Estimates for ideal, clean interfaces

ML-estimated r²SCAN+rVV10 predicts that the BaO(110)–Ce(111) interface (remark: this method failed a lab check: a work of adhesion's change between two substrates) has a work of separation of 1.67 J/m².
ML-estimated r²SCAN+rVV10 predicts that ScGe(001) [Cmcm] on CoSb3(110) [Im-3] (remark: this method failed a lab check: work of separation) has a work of separation of 1.75 J/m².
ML-estimated r²SCAN+rVV10 gives Pd(110) [Fm-3m] on LiZnN(110) [F-43m] (remark: this method failed a lab check: work of separation) a work of separation of 2.46 J/m².
ML-estimated r²SCAN+rVV10 gives Pm-3n Nb3Sn(100) on P4/mmm Sr2Nb5O9(001) a work of separation of 1.9 J/m².
ML-estimated r²SCAN+rVV10 gives TaAs(101) [I41md] on V3Sb(111) [Pm-3n] a work of separation of 3.78 J/m².
ML-estimated r²SCAN+rVV10 predicts that P63/mmc Ti2InN(0001) on P21/m TaSe3(10-1) has a work of separation of 2.67 J/m².
ML-estimated r²SCAN+rVV10 predicts that FePd(001) [P4/mmm] on NdRhO3(100) [Pnma] (remark: this method failed a lab check: work of separation) has a work of separation of 3.8 J/m².
ML-estimated r²SCAN+rVV10 gives WS2(0001) [P63/mmc] on CaMg2Sb2(10-11) [P-3m1] a work of separation of 0.35 J/m².
ML-estimated r²SCAN+rVV10 predicts that SrMg(110) [Pm-3m] on TiN(100) [Fm-3m] has a work of separation of 1.24 J/m².
ML-estimated r²SCAN+rVV10 gives Co2MnGa(110) [Fm-3m] on LaPt2(111) [Fd-3m] a work of separation of 2.98 J/m².
ML-estimated r²SCAN+rVV10 predicts that Cmcm TaB(001) on Fm-3m TaC(100) has a work of separation of 3.67 J/m².
ML-estimated r²SCAN+rVV10 gives WSi2(001) [I4/mmm] on Ba3SiO5(001) [I4/mcm] (remark: this method failed a lab check: work of separation) a work of separation of 1.56 J/m².